Surrogate-model predictions for known or invented materials (not calculations):

CaAl (space group #62), (011) surface plane by ML-r2SCAN => specific surface energy 0.75 J m⁻²